These calculated values have been blurred a little, so none is exact.

Note that the approximate DFT (r2SCAN) free energy of segregation to grain boundaries for the As impurity in Pt at T = 700 K is -0.82 eV.
Question: For Li in hcp Co at 550 K, what is the free energy of segregation to grain boundaries in approximate DFT (r2SCAN)? Answer: about -0.23 eV.
According to approximate DFT (r2SCAN), the free energy of segregation to grain boundaries for the Ni impurity in HCP Co at T = 700 K equals about 0.0 eV.
The value we adopt for the approximate DFT (r2SCAN) free energy of segregation to grain boundaries of the Hf impurity in Ta at T = 800 K is -0.47 eV.
In the case of Mn in Ta at 400 K, the free energy of segregation to grain boundaries from approximate DFT (r2SCAN) is about -0.66 eV.
Approximate DFT (r2SCAN) | the O impurity in Ag at T = 850 K | free energy of segregation to grain boundaries | -0.3 eV
Estimated free energy of segregation to grain boundaries for the O impurity in Pt at T = 700 K (approximate DFT (r2SCAN)): about -0.6 eV.
For reference, the approximate DFT (r2SCAN) free energy of segregation to grain boundaries for the Rh impurity in Al at T = 900 K is -0.7 eV.
The table lists the approximate DFT (r2SCAN) free energy of segregation to grain boundaries for the Cu impurity in W at T = 450 K as -1.34 eV.
The free energy of segregation to grain boundaries obtained with approximate DFT (r2SCAN) for the Ba impurity in Au at T = 550 K is -1.72 eV.
For a system consisting of the Tc impurity in Au at T = 500 K, the approximate DFT (r2SCAN) free energy of segregation to grain boundaries is about 0.0 eV.
According to approximate DFT (r2SCAN), the free energy of segregation to grain boundaries for the Re impurity in Ta at T = 700 K equals about -0.2 eV.
[approximate DFT (r2SCAN)] The free energy of segregation to grain boundaries for the vanadium impurity in Cu at T = 450 K is about -0.3 eV.
Question: For the Cd impurity in Ti at T = 900 K, what is the free energy of segregation to grain boundaries in approximate DFT (r2SCAN)? Answer: -0.40 eV.
Estimated free energy of segregation to grain boundaries for the K impurity in W at T = 700 K (approximate DFT (r2SCAN)): -2.76 eV.
As for the Mn impurity in Ta at T = 400 K, the free energy of segregation to grain boundaries with approximate DFT (r2SCAN) comes out at -1.06 eV.
For the free energy of segregation to grain boundaries of Ni in hcp Co at 700 K, approximate DFT (r2SCAN) yields about -0.12 eV.
For reference, the approximate DFT (r2SCAN) free energy of segregation to grain boundaries for the Ru impurity in Au at T = 750 K is about -0.08 eV.
